ML estimates for real and hypothetical materials.

We ran ML-r2SCAN+rVV10 on Cl2Cs2F4Ir (I4/mmm) and found that its cohesive energy with spin-orbit coupling is 3.8 eV/atom. We ran ML-r²SCAN on GaRh2Y3 (P4/mmm) and found that its cohesive energy is 5.1 eV/atom. When 42.9GeO2-24.2SnO2-23.1ZrO2-9.9In2O3 glass (mol%) is calculated with ML-r2SCAN with HSE06's shift (remark: a learned potential made the glass; this method failed a lab check), the refractive index at 633 nm is 1.96. We ran ML-r²SCAN on La8Mg3Ni16Si4 (Immm) and found that its elastic constant (C11) is 141 GPa. We ran ML-r²SCAN on MgNi5Sc12 (Immm) and found that its mean field temperature is 13 K. When Tb2ReC2 (Pnma) is calculated with ML-r²SCAN (remark: 4f moments left out), the log moment slope with log volume is 2.5. We ran ML-r²SCAN on CoSc9Te8Ti6 (P-6m2) and found that its cohesive energy is 4.5 eV/atom. We ran ML-r²SCAN on Pd2RhTe4 (P-1) and found that its plasmonic quality −ε1/ε2 at 633 nm is 0.2. When B4IrTa (Fm-3m) is calculated with ML-r²SCAN, the reflectance (650 nm) is 60 %. We ran ML-HSE06 on MgHgSn2P4 (C2/m) and found that its predicted band gap with spin-orbit coupling is 1.1 eV. When BiHf3Se3Ti (Fm-3m) is calculated with ML-r2SCAN+rVV10, the interband ε2 (0.5 eV) is 57. We ran ML-r²SCAN on B6Ca3Rh8 (Pm) and found that its longitudinal sound speed is 6.4 km/s. We ran ML-r²SCAN on Sc3PtBi (P21/m) and found that its Poisson ratio is 0.32. When Cu3RhSm4 (Pmm2) is calculated with ML-r²SCAN, the interband ε2 (5 eV) is 5.7. When AlCeCu2 (Fm-3m) is calculated with ML-r²SCAN, the vibrational free energy (100 K) is 18 meV/atom. When CaFrI3 (P-1) is calculated with ML-HSE06, the predicted band gap with spin-orbit coupling is 4.6 eV. We ran ML-HSE06 on Cs2I4Mg (Pnma) and found that its refractive index is 1.7. We ran ML-r²SCAN on ordered In0.8Al0.2Pd (Cc) and found that its daylight through a 10 nm film is 34 %. We ran ML-r2SCAN+U+rVV10 on CuVMoO7 (P-1) and found that its volume is 13 Å³/atom. When KNaS (P21/m) is calculated with ML-r2SCAN+rVV10, the magnetic moment is 0.00 μB/atom. When CaGa2PtS (Imm2) is calculated with ML-r²SCAN, the plasmonic quality −ε1/ε2 at 633 nm is 0.1. We ran ML-r²SCAN on Ca2GePd2 (Immm) and found that its permittivity at 633 nm (ε1) is -4. When NaLaSeS (R3m) is calculated with ML-r2SCAN+rVV10 shifted to the HSE06 gap, the Abbe number is 12. We ran ML-r2SCAN+rVV10 shifted to the HSE06 gap on BaFrS4Sb (P2_1/m) and found that its onset of direct absorption at 10 per μm is 3.7 eV.